Surrogate-model predictions

bixbyite In2O3 (Ia-3), C hopping between interstitial positions, net charge 0 / ML-predicted r2SCAN / migration barrier: 2.12 eV
cuprite Cu2O (Pn-3m), Au hopping between interstitial positions, singly positive / surrogate HSE06 / migration barrier: 0.38 eV
rutile TiO2 (P4_2/mnm), Sb hopping between interstitial positions, triply positive / ML-HSE06 / migration barrier: 1.54 eV
zincblende ZnSe (F-43m), P hopping between interstitial positions, singly positive / surrogate r2SCAN / migration barrier: 0.72 eV
zincblende AlAs (F-43m), O hopping between interstitial positions, doubly negative / ML-estimated HSE06 / migration barrier: 2.15 eV
zincblende ZnTe (F-43m), vacancy-assisted diffusion of substitutional Fe on Zn sites, triply negative / surrogate HSE06 / migration barrier: 1.25 eV
rhombohedral AlLaO3 (R-3c), W hopping between interstitial positions, net charge +6 / estimated HSE06 / migration barrier: 3.72 eV
ordered zincblende Si0.5Ge0.5 (F-43m), Ba hopping between interstitial positions, doubly positive / estimated r2SCAN / migration barrier: 1.55 eV
α-quartz SiO2 (P3_221), vacancy-assisted diffusion of substitutional P on O sites, singly positive / ML-r2SCAN / migration barrier: 4.02 eV
Si (Fd-3m), In migration by the interstitial mechanism, diamond-cubic, charge 0 / estimated r2SCAN / migration barrier: 1.31 eV
bcc Ta (Im-3m), vacancy-assisted diffusion of substitutional Sb on Ta sites / ML-estimated r2SCAN / migration barrier: 1.04 eV
rhombohedral TaLiO3 (R3c), Sn hopping between interstitial positions, doubly positive / estimated HSE06 / migration barrier: 1.71 eV
rhombohedral YOF (R-3m), Hf hopping between interstitial positions, net charge +4 / ML-r2SCAN / migration barrier: 2.43 eV
rocksalt ZrN (Fm-3m), vacancy-assisted diffusion of substitutional Sn on Zr sites / ML-r2SCAN / migration barrier: 3.64 eV
ordered zincblende In0.5Ga0.5As (P-4m2), Ti hopping between interstitial positions, singly positive / ML-predicted r2SCAN / migration barrier: 0.96 eV
AlN (P63mc), Cl migration by the vacancy mechanism, wurtzite, on N's site, paired with a vacancy of N, charge +3 / ML-r2SCAN / migration barrier: 4.53 eV
orthorhombic YF3 (Pnma), Ca hopping between interstitial positions, doubly positive / ML-predicted HSE06 / migration barrier: 1.56 eV
hcp Co (P6_3/mmc), vacancy-assisted diffusion of substitutional S on Co sites / ML-predicted r2SCAN / migration barrier: 0.81 eV
MoS2 (P63/mmc), vanadium migration by the interstitial mechanism, bulk 2H, charge +2 / ML-estimated r2SCAN / migration barrier: 1.39 eV
wurtzite GaN (P6_3mc), W hopping between interstitial positions, net charge +6 / ML-r2SCAN / migration barrier: 2.09 eV
corundum Al2O3 (R-3c), N hopping between interstitial positions, singly negative / ML-predicted r2SCAN / migration barrier: 1.86 eV
GaAs (F-43m), O migration by the interstitial mechanism, zinc-blende, charge -2 / ML-r2SCAN / migration barrier: 1.79 eV
tetragonal ZrO2 (P4_2/nmc), vacancy-assisted diffusion of substitutional Te on O sites, net charge 0 / surrogate r2SCAN / migration barrier: 3.77 eV
bixbyite Y2O3 (Ia-3), Ti hopping between interstitial positions, net charge 0 / estimated r2SCAN / migration barrier: 1.48 eV